Rough figures, taken from calculations and perturbed at random

ferroelectric orthorhombic HfO2, nearest-neighbor Ti_{Hf}–H_{i} pair
functional: approximate DFT-HSE06
pairing energy (isolated defects minus complex) for Ti_{Hf}^{-} + H_{i}^{-} -> (Ti_{Hf}–H_{i})^{2-}: -0.12 eV

4H-SiC [P6_3mc], nearest-neighbor Al_{Si}–Be_{Si} pair
functional: approximate DFT-HSE06
pairing energy (isolated defects minus complex) for Fermi energy at the valence band edge: 0.03 eV

cubic CaF2, nearest-neighbor F_{i}–H_{i} pair
functional: approximate DFT-HSE06
pairing energy (isolated defects minus complex) for neutral defects: 5.67 eV

zinc-blende SiGe, nearest-neighbor P_{Si}–O_{i} pair, ordered alloy
functional: approximate DFT-HSE06
remark: P_Si–O_i(+1) can rearrange into a lower defect; P_Si(+1) can rearrange into a lower defect
pairing energy (isolated defects minus complex) for Fermi energy at the valence band edge: 0.06 eV

monoclinic ZrO2 [P2_1/c], nearest-neighbor Nb_{Zr}–O_{i} pair
functional: approximate DFT-HSE06
remark: Nb_Zr–O_i(-3) is lower with its parts further apart; the host may rearrange around Nb_Zr–O_i(-3)
pairing energy (isolated defects minus complex) for Nb_{Zr}^{-} + O_{i}^{2-} -> (Nb_{Zr}–O_{i})^{3-}: -0.22 eV

wurtzite GaN, nearest-neighbor As_{N}–Ca_{Ga} pair
functional: approximate DFT-HSE06
remark: As_N–Ca_Ga can rearrange into a lower defect
pairing energy (isolated defects minus complex) for As_{N}^{0} + Ca_{Ga}^{-} -> (As_{N}–Ca_{Ga})^{-}: -0.39 eV

diamond cubic Si [Fd-3m], In on Si's site next to interstitial O
functional: approximate DFT-HSE06
pairing energy (isolated defects minus complex) for Fermi energy at the valence band edge: -0.24 eV

alpha-Al2O3 [R-3c], C on O's site next to Ge on Al's site
functional: approximate DFT-HSE06
remark: C_O–Ge_Al(-3) has rearranged away from the named sites
pairing energy (isolated defects minus complex) for C_{O}^{2-} + Ge_{Al}^{-} -> (C_{O}–Ge_{Al})^{3-}: 1.01 eV

cubic In2O3, nearest-neighbor Mg_{In}–Zn_{In} pair
functional: approximate DFT-HSE06
pairing energy (isolated defects minus complex) for neutral defects: 1.14 eV

alpha-quartz SiO2, nearest-neighbor Ge_{Si}–F_{i} pair
functional: approximate DFT-HSE06
remark: Ge_Si–F_i(+1) can rearrange into a lower defect; Ge_Si–F_i can rearrange into a lower defect; F_i(+1) can rearrange into a lower defect; F_i can rearrange into a lower defect
pairing energy (isolated defects minus complex) for Ge_{Si}^{0} + F_{i}^{+} -> (Ge_{Si}–F_{i})^{+}: 0.23 eV